Machine-learning estimates, not calculations

Within ML-predicted r2SCAN+rVV10, TiIr3(100) covered by Zr2InN(0001) is found to have an ideal work of separation of 6.31 J/m².

TiAl(101) on top of YF3(111) (β-YF3 type) was studied in ML-predicted r2SCAN+rVV10 (remark: this method failed a lab check: a work of adhesion's change between two substrates), where its ideal work of separation equals 0.76 J/m².

Cmmm Ta5B6(010) on I4/mmm Ca4P2O(001) was studied in ML-predicted r2SCAN+rVV10 (remark: this method failed a lab check: work of separation), where its ideal work of separation equals 1.74 J/m².

P21/c LaTaO4(100) on Fm-3m NaI(110) was studied in ML-predicted r2SCAN+rVV10, where its ideal work of separation equals 0.48 J/m².